orthorhombic MgAg2Ga3 (Cmmm, No. 65) | ML-PBEsol | ρ(300 K) 10 μΩ-cm
tetragonal Y8Lu4Al2Bi4O3 (I4/mmm, No. 139) | ML-r2SCAN | ρ(300 K) 75 μΩ-cm
tetragonal KCu2Te2 (I4/mmm, No. 139) | ML-r2SCAN | ρ(300 K) 36 μΩ-cm
triclinic Co2Sb3As (P-1, No. 2) | ML-r2SCAN | ρ(300 K) 37 μΩ-cm
Ti8FeSi2 (Immm) | ML-r2SCAN | ρ(300 K) 118 μΩ-cm
tetragonal Pa5Sb3 (P4/mmm, No. 123) | ML-r2SCAN | ρ(300 K) 34 μΩ-cm
Ti6IrAs2 (P-62m) | ML-PBEsol | ρ(300 K) 64 μΩ-cm
trigonal In2Sn11Te9 (P-31m, No. 162) | ML-PBEsol | ρ(300 K) 85 μΩ-cm
monoclinic Ca8Au2Ga (Cm, No. 8) | ML-r2SCAN | ρ(300 K) 69 μΩ-cm
Ta6Mo5Pt (Immm) | ML-r2SCAN | ρ(300 K) 13 μΩ-cm
orthorhombic InNiSn2Pd10 (Cmmm, No. 65) | ML-r2SCAN | ρ(300 K) 15 μΩ-cm
monoclinic MgTi4N5 (C2/m, No. 12) | ML-r2SCAN | ρ(300 K) 36 μΩ-cm
hexagonal LaRh3In2 (P6/mmm, No. 191) | ML-r2SCAN | ρ(300 K) 24 μΩ-cm
orthorhombic GeMo2N4 (Fdd2, No. 43) | ML-PBEsol | ρ(300 K) 47 μΩ-cm
C15 YNi2 | ML-PBEsol + spin-orbit coupling | ρ(300 K) 26 μΩ-cm
trigonal Ta3MnFe2Co2 (P3m1, No. 156) | ML-r2SCAN | ρ(300 K) 85 μΩ-cm
tetragonal BaZrTi2AlTc (I-4, No. 82) | ML-PBEsol + spin-orbit coupling | ρ(300 K) 109 μΩ-cm
hexagonal Y9Ga2PtN6 (P63/mmc, No. 194) | ML-r2SCAN | ρ(300 K) 67 μΩ-cm
TiSn3 (I4/mmm) | ML-r2SCAN | ρ(300 K) 40 μΩ-cm
orthorhombic CaAlGe (Cmcm, No. 63) | ML-PBEsol | ρ(300 K) 28 μΩ-cm
tetragonal Ca7V8GaSi28 (I4mm, No. 107) | ML-r2SCAN | ρ(300 K) 83 μΩ-cm
MnAgZn (P63/mmc) | ML-r2SCAN | ρ(300 K) 12 μΩ-cm
orthorhombic CaCu5Ga2 (Immm, No. 71) | ML-r2SCAN | ρ(300 K) 11 μΩ-cm
tetragonal La3SB5 (P4/mmm, No. 123) | ML-r2SCAN | ρ(300 K) 66 μΩ-cm